Properties predicted by machine learning for materials that may not exist (not simulated directly):

| crystal | symmetry | functional | bulk-to-shear modulus ratio |
|---|---|---|---|
| shirokshinite (KNaMg₂Si₄O₁₀F₂) | - | ML-r2SCAN | 1.54 |
| TmFeSc₂ | Pnma, No. 62 | ML-r2SCAN | 2.06 |
| Sn₇Re₄Se₁₉ | C2/m, No. 12 | ML-r2SCAN | 1.65 |
| Ti6W5 | Immm | ML-r2SCAN | 3.33 |
| NbRuP | F-43m | ML-r2SCAN | 2.72 |
| FeNi₂Ge₃W₃ | F4̄3m, No. 216 | ML-r2SCAN | 2.12 |
| La₅Mg₁₆Al₈Zn₂Pt | P4/mmm, No. 123 | ML-r2SCAN | 1.54 |
| Hf₄TaRu₅ | P4/mmm, No. 123 | ML-r2SCAN | 2.23 |